The (010) surface of BaIn2Te2O2 in Cccm (from the bulk band edges) was studied in ML-HSE06, where its valence band maximum below the vacuum level equals 4.91 eV.
zircon-type HfSiO4(101) covered by cubic HfW2(110) was studied in ML-r2SCAN+rVV10 with HSE06 band edges (remark: this method failed a lab check), where its n-type barrier height equals 2.72 eV.
the CoSi2(110)–ML ZrNCl interface was studied in ML-r2SCAN+rVV10 with HSE06 band edges (remark: this method failed a lab check), where its n-type barrier height equals 0.34 eV.
Within ML-r2SCAN+rVV10, the Td-MoTe2–ML α-In2Se3 (tetrahedral In down) interface is found to have an energy per unit area to separate the interface into unrelaxed slabs of 0.24 J/m².